compound  space group  case  theory  remark  formation energy with Fermi level at valence band top (charge +1) [eV]
hexagonal In3O4P  P6_3  H interstitial, in the growth that favours it most  ML-r²SCAN with HSE06 band edges  further charges may be stable  1.10
In6S7  P21/m  F on S's site, in the growth that favours it most  ML-r²SCAN with HSE06 band edges  further charges may be stable  0.16
orthorhombic BaClO2Sb  Cmcm  H interstitial, in the growth that favours it most  ML-r²SCAN with HSE06 band edges  further charges may be stable  -0.56
monoclinic AsBePSi  Cc  Cu-for-Be substitution, in the growth that favours it most  ML-r²SCAN with HSE06 band edges  further charges may be stable  1.12
orthorhombic MgN2Si  Pna2_1  Fe-for-Mg substitution, in the growth that favours it most  ML-r²SCAN with HSE06 band edges  further charges may be stable  -1.04
rhombohedral CaIn4MgS8  R3m  native S interstitial, in the growth that favours it most  ML-r²SCAN+rVV10 with HSE06 band edges  further charges may be stable  0.35
tetragonal O4PY  I4_1/amd  Ir-for-Y substitution, in the growth that favours it most  ML-r²SCAN with HSE06 band edges  further charges may be stable  0.61
tetragonal AgAlTe4Zn2  I-42m  Zn-on-Ag antisite, in the growth that favours it most  ML-r²SCAN+rVV10 with HSE06 band edges  further charges may be stable  -0.51
tetragonal As2Mg4O  I4/mmm  La-for-Mg substitution, in the growth that favours it most  ML-r²SCAN+rVV10 with HSE06 band edges  further charges may be stable  0.19
Cu3Ga3Te4Se2  C2  F on Se's site, in the growth that favours it most  ML-r²SCAN+rVV10 with HSE06 band edges  further charges may be stable  1.36
BaCa4Au2O8  Cmcm  Cl on O's site, in the growth that favours it most  ML-r²SCAN with HSE06 band edges  further charges may be stable  0.78
HgZnS2  P-4m2  interstitial S, in the growth that favours it most  ML-r²SCAN with HSE06 band edges  further charges may be stable  0.99
rhombohedral BaF6Pb  R-3  Sm-for-Ba substitution, in the growth that favours it most  ML-r²SCAN with HSE06 band edges  further charges may be stable  -2.40
monoclinic Ge4Lu6O17  P2/c  Zr-for-Lu substitution, in the growth that favours it most  ML-r²SCAN with HSE06 band edges  further charges may be stable  -2.96
orthorhombic BaO5Si2  Pnma  native O interstitial, in the growth that favours it most  ML-r²SCAN with HSE06 band edges  further charges may be stable  1.32
sulvanite-type Cu3Se4V  -  Mo-for-vanadium substitution, in the growth that favours it most  ML-r²SCAN with HSE06 band edges  further charges may be stable  -0.65
monoclinic BaO6SeSn  P2_1/c  La-for-Ba substitution, in the growth that favours it most  ML-r²SCAN with HSE06 band edges  further charges may be stable  -2.15
monoclinic BaGa2O8Si2  P2_1/c  Ni-for-Ga substitution, in the growth that favours it most  ML-r²SCAN with HSE06 band edges  further charges may be stable  0.01
monoclinic ordered CdSi0.5Sn0.5As2  P2_1  As-on-Si antisite, in the growth that favours it most  ML-r²SCAN+rVV10 with HSE06 band edges  further charges may be stable  0.41
Ca3In2O12Si3 garnet  -  F-for-O substitution, in the growth that favours it most  ML-r²SCAN with HSE06 band edges  further charges may be stable  -2.37
Cu2CdSiS4  Pmn21  Cr on Cu's site, in the growth that favours it most  ML-r²SCAN with HSE06 band edges  further charges may be stable  0.58
monoclinic As4Ba3Sn2  P2_1/c  H interstitial, in the growth that favours it most  ML-r²SCAN+rVV10 with HSE06 band edges  further charges may be stable  0.52
monoclinic ordered BaHf0.5Ti0.5N2  Cc  La-for-Ba substitution, in the growth that favours it most  ML-r²SCAN with HSE06 band edges  further charges may be stable  -2.01